Crystal & Method & Interfacial energy σ [J/m²] \\
\hline
Ca2In/AlGaN2(10-10) Schottky junction & ML-r2SCAN & 0.4 \\
Er/3C-SiC(110) Schottky junction & ML-r2SCAN & 0.8 \\
WIr3/Si(111) Schottky junction, with segregated H & ML-r2SCAN & 0.2 \\
GdB6/InAlAs2(110) Schottky junction & ML-r2SCAN & 0.9 \\
PtBi/ZnTe(110) Schottky junction & ML-r2SCAN & 0.6 \\
Ca2In on ZnS(001) & ML-r2SCAN & -2.2 \\
Ti2Pd3/Si(111) Schottky junction, with segregated Te & ML-r2SCAN & 0.1 \\
TaB/CdSe(000-1) Schottky junction & ML-r2SCAN & 1.6 \\
Y3Si5 on ZnO(0001) & ML-r2SCAN & -4.3 \\
SrGe/c-BN(110) Schottky junction & ML-r2SCAN & 3.0 \\
ErSb/Si(110) Schottky junction, with segregated S & ML-r2SCAN & 0.6 \\
Hf3Rh5/AlN(000-1) Schottky junction & ML-r2SCAN & 2.3 \\